These calculated values have been blurred a little, so none is exact

zincblende boron nitride in F-43m, Ca_i diffusion, q = +2
functional: approximate r²SCAN
remark: In r2SCAN a form with the displaced host atom further from the guest, or the host further rearranged, lies up to 0.3 eV below the lowest compact form
3D migration energy barrier Em: 2.42 eV

wurtzite AlN in P63mc, Ca on Al's site next to Ge on Al's site
functional: approximate HSE06
Eb (> 0 is attractive) for (Ca_Al-Ge_Al)^2+ from Ca_Al^+ + Ge_Al^+: 0 eV

Y3Al5O12 in Ia-3d, Sn migration by the interstitial mechanism, garnet, charge +2
functional: approximate r²SCAN
3D migration energy barrier Em: 0.92 eV

HfSiO4 in I41/amd, F on O's site next to a vacancy of O
functional: approximate HSE06
remark: the host may rearrange around F_O(-1)
Eb (> 0 is attractive) for (F_O-Va_O)^2- from F_O^- + Va_O^-: 0.45 eV

ZrSiO4 in I41/amd, B migration by the interstitial mechanism, zircon-type, charge +3
functional: approximate r²SCAN
migration barrier height along [0 0 1]: 0.83 eV

cubic BAs in F-43m, C on As's site next to a vacancy of B
functional: approximate HSE06
E(−/2−) - E_VBM: 0.98 eV

α-quartz silica in P3221, Zn_i diffusion, q = 0
functional: approximate HSE06
migration barrier height along [0 0 1]: 0.41 eV

bixbyite scandia in Ia-3, P_i diffusion, q = -1
functional: approximate HSE06
3D migration energy barrier Em: 1.1 eV

monoclinic ZrO2 in P21/c, Mg on Zr's site next to interstitial H
functional: approximate HSE06
E(−/3−) - E_VBM: 4.74 eV

ferroelectric orthorhombic hafnia, La_Hf–N_O pair
functional: approximate HSE06
E(0/2−) - E_VBM: 2.35 eV

sapphire (aluminum oxide), Hf_Al–La_Al pair
functional: approximate HSE06
E(0/−) - E_VBM: 7.05 eV

zincblende gallium phosphide in F-43m, diffusion of the Se_P-Va_P complex, q = -2
functional: approximate r²SCAN
3D migration energy barrier Em: 3.16 eV

β-gallium(III) oxide in C2/m, C_O–Ti_Ga pair
functional: approximate HSE06
Eb (> 0 is attractive) for neutral defects: -0.41 eV

4H-silicon carbide, Cl_C–F_i pair
functional: approximate HSE06
Eb (> 0 is attractive) for Fermi level at the conduction band minimum: 0.75 eV

rhombohedral lithium tantalate in R3c, S_i diffusion, q = +2
functional: approximate r²SCAN
3D migration energy barrier Em: 1.23 eV

zinc-blende GaAs in F-43m, Mg on Ga's site next to a vacancy of As
functional: approximate HSE06
remark: v_As can rearrange into a lower defect
Eb (> 0 is attractive) for neutral defects: 2.13 eV